Estimates for ideal, clean interfaces

LiC(011) [Immm]/SrCeN$_{2}$(10-14) [R-3m] junction
functional: estimated r²SCAN+rVV10
interfacial work of separation: 1.2 J/m²

ScPt(111) [Pm-3m]/Sc$_{5}$Ge$_{3}$(0001) [P6$_{3}$/mcm] junction
functional: estimated r²SCAN+rVV10
interfacial work of separation: 3.48 J/m²

Cu$_{3}$Al(001) [Pmmn]/ZrN(100) [Fm-3m] junction
functional: estimated r²SCAN+rVV10
interfacial work of separation: 2.11 J/m²

Fm-3m Pt(111) on Pm-3m Ca3SnO(100)
functional: estimated r²SCAN+rVV10
remark: this method failed a lab check: work of separation
interfacial work of separation: 1.81 J/m²

Co$_{2}$AlSi$_{2}$(0001) [P-3m1]/CaF$_{2}$(111) [Fm-3m] junction
functional: estimated r²SCAN+rVV10
remark: this method failed a lab check: work of separation
interfacial work of separation: 0.61 J/m²

BaAg$_{2}$(011) [Imma]/PtCoO$_{2}$(11-20) [R-3m] junction
functional: estimated r²SCAN+rVV10
interfacial work of separation: 2.04 J/m²

Mo$_{2}$C(010) [Pbcn]/TmMg(110) [Pm-3m] junction
functional: estimated r²SCAN+rVV10
interfacial work of separation: 3.7 J/m²

NbN(10-12) [P-6m2]/Ta$_{2}$B(101) [I4/mcm] junction
functional: estimated r²SCAN+rVV10
interfacial work of separation: 5.03 J/m²

YPt$_{2}$(110) [Fd-3m]/ZrPtGe(100) [Pnma] junction
functional: estimated r²SCAN+rVV10
interfacial work of separation: 3.98 J/m²

WC(11-20) [P-6m2]/RbGeI$_{3}$(110) [Pm-3m] junction
functional: estimated r²SCAN+rVV10
remark: this method failed a lab check: work of separation
interfacial work of separation: 1.19 J/m²

ZrB$_{12}$(111) [Fm-3m]/YFeO$_{3}$(110) [Pnma] junction
functional: estimated r²SCAN+rVV10
remark: this method failed a lab check: work of separation
interfacial work of separation: 2.26 J/m²

FeNi(101) [P4/mmm]/Ti(0001) [P6$_{3}$/mmc] junction
functional: estimated r²SCAN+rVV10
interfacial work of separation: 4.79 J/m²